Estimates, from a fitted model

# ML-estimated hardness H [GPa]; ML-estimated enthalpy of formation from the elements [eV atom⁻¹]; ML-estimated melting point [K]; ML-estimated volume per atom [Å³]; ML-estimated modulus of rigidity [GPa]
Li6YbN3O9, 2.3, -1.61, 850, 10.60, 23.7
HfZrMnNbFeSi5, 11, -0.67, 1928, 14.72, 107
Mn2Te5, 1.5, -0.35, 1052, 28.5, 21.3
CdHfO3 (cadmium hafnate), 7.2, -2.83, 2172, 12.74, 69
Sr2SiSe2O2, 3.4, -2.55, 1522, 21.3, 27.0
AlIr0.25Pt0.75 (Pm-3m), 7.5, -1.01, 1889, 14.19, 86
Zr0.57V0.43B2, 24, -0.90, 3007, 9.18, 230
YNiB4, 22, -0.62, 2095, 9.85, 138